Properties predicted by machine learning for materials that may not exist (not first-principles results)

ML-r²SCAN+rVV10 run on ordered Na0.5Cs0.5I (I-42d), (100) surface plane finished: ionization potential = 5.93 eV
ML-r2SCAN meta-GGA run on AuLi3Se2 (C2/m), (110) surface finished: ionization potential = 4.97 eV
ML-r²SCAN+rVV10 run on BBeKP2 (I-4m2), (112) surface plane finished: ionization potential = 3.82 eV
ML-r²SCAN+rVV10 run on P3N5 (Pna21), (100) surface finished: ionization potential = 7.14 eV
ML-r2SCAN meta-GGA run on GeO6Pb2Th (Pmma), (001) surface plane finished: ionization potential = 4.86 eV
ML-r²SCAN+rVV10 run on ordered K0.5Li1.5Cd2Se3 (C2/m), (131) surface plane finished: ionization potential = 5.37 eV
ML-r2SCAN meta-GGA run on CaSr3Ge2 (P21/m), (100) surface finished: ionization potential = 2.15 eV
ML-r2SCAN meta-GGA run on N4Si3 (P-3m1), (0001) surface plane finished: ionization potential = 6.88 eV